Machine-learning estimates, not calculations

estimated r2SCAN+rVV10 run on Sr2ZnN2(110) on Ag2ZnSiS4(010) finished: W_sep = 0.8 J/m^2
estimated r2SCAN+rVV10 run on P63/mmc PtSb(10-10) on P63/mmc Nb4AlC3(0001) finished: W_sep = 3.03 J/m^2
estimated r2SCAN+rVV10 run on Ag2O(110) on AgCd2GaS4(100) finished: W_sep = 1.08 J/m^2
estimated r2SCAN+rVV10 run on I4/mmm HfH2(101) on P63/mmc BN(0001) (remark: this method failed a lab check: work of separation) finished: W_sep = 0.34 J/m^2
estimated r2SCAN+rVV10 run on Pd(111) on Cu2SnTe3(121) finished: W_sep = 2.37 J/m^2
estimated r2SCAN+rVV10 run on TaN(11-20) [P-62m] on TbTe(100) finished: W_sep = 1.58 J/m^2
estimated r2SCAN+rVV10 run on P6422 TaSi2(0001) on R-3m GeSb2Te4(0001) (remark: this method failed a lab check: work of separation) finished: W_sep = 1.01 J/m^2
estimated r2SCAN+rVV10 run on P63/mmc V2AlC(0001) on P63/mmc Zr(0001) finished: W_sep = 4.45 J/m^2
estimated r2SCAN+rVV10 run on Cmcm ZrGe2(010) on Fdd2 Ag2O3(010) (remark: this method failed a lab check: work of separation) finished: W_sep = 8.72 J/m^2
estimated r2SCAN+rVV10 run on Be(0001) on Pt2Ge(10-11) finished: W_sep = 3.28 J/m^2
estimated r2SCAN+rVV10 run on V2GaC(10-10) on tetragonal BaTiO3(100) (remark: this method failed a lab check: work of separation) finished: W_sep = 1.24 J/m^2
estimated r2SCAN+rVV10 run on Pd3Sn(110) on InVO4(010) (remark: this method failed a lab check: work of separation) finished: W_sep = 1.32 J/m^2